Task: estimate the ML-DFT-r2SCAN result for MgP₂ [#96] (at 300 K).
Answer: isochoric heat capacity 1.5 MJ/(m³ K)

Q: What does ML-DFT-r2SCAN give for Ru₂PdBi [#123]?
A: The absorption of a small sphere in water (700 to 1350 nm) is 3.2 μm²/μm³.

Q: What does ML-DFT-r2SCAN give for Ca₂Sn₃F₁₀ [#21]?
A: The ionic permittivity is 11.

Task: estimate the ML-r²SCAN+rVV10 result for KBiGeS₄ [#14].
Answer: distance to the next valence band 0.00 eV

Q: What does ML-DFT-r2SCAN give for Ca₂AlVO₆ [#12]?
A: The r2SCAN gap without the coupling is 1.8 eV.

Task: estimate the ML-r²SCAN with HSE06 band edges result for Rh_P in SrP₂ [#14] (remark: further charges may be stable).
Answer: transition level below conduction band (+1/0) 1.2 eV

Task: estimate the ML-HSE06 + SOC result for AlₓGa₁₋ₓAs (x = 0.8125)/InP, pseudomorphic on InP(001).
Answer: predicted first layer's gap 1.6 eV

Task: estimate the ML-DFT-HSE06 result for Au₃PSe₂S₂ [#42].
Answer: predicted least direct gap 1.7 eV